Throughout this document, values are a machine-learned model's estimates of what the named functional would produce, not calculations or measurements. Some random noise has been added.

Our ML-estimated HSE estimate of the neutral-interstitial binding energy for the complex formed when an interstitial Na atom joins a vacant site bordered by three Mg in substitutional positions in diamond cubic Si (Fd-3m) is 1.8 eV.
In the case of a single Zr interstitial added to a dopant-vacancy complex of composition In3V in diamond cubic Si, the incremental binding energy (separate cluster and interstitial minus the combined complex, all neutral) from ML-estimated HSE is about 1.5 eV.
ML-estimated HSE puts the interstitial trapping energy (energy before capture minus energy after, neutral charge states throughout) for interstitial Fe trapped by a vacancy whose nearest neighbours include two Sn in diamond cubic silicon at about 2.1 eV.
ML-estimated HSE predicts the binding energy (positive if they attract) (between neutral defects) for interstitial Ag next to interstitial Hf in diamond cubic Si (Fd-3m) to be 1.3 eV.
This section concerns the C–Al complex (C_Si–Al_Si) in silicon, whose binding energy (positive if they attract) (between neutral defects) in ML-estimated HSE is 0.7 eV.
Note that the ML-estimated HSE interstitial trapping energy (energy before capture minus energy after, neutral charge states throughout) for Mo at an interstitial site added to a monovacancy with four Sb substituted in its first shell in diamond-cubic Ge is about 1.5 eV.
Within the ML-estimated HSE approximation, the binding energy for neutral defects (energy cost of separating the pair) for interstitial H next to interstitial Na in diamond cubic Si (Fd-3m) takes the value 1.5 eV.
The ML-estimated HSE E_b for neutral pair from neutral constituents (> 0 is attractive) for the La_Ge–Si_Ge complex in Ge is about 0.20 eV.
ML-estimated HSE binding energy Eb (neutral pair from neutral constituents, isolated defects minus complex) for a substitutional La impurity at the Ge site neighboring an interstitial vanadium atom in zincblende SiGe (F4̄3m, alloy in an ordered configuration): about 2.4 eV.
Density functional theory with ML-estimated HSE puts the complex binding energy (positive means attraction) for neutral pair from neutral constituents for F on Si's site next to interstitial B in zinc-blende SiGe (F-43m, an ordered alloy) at 4.1 eV.
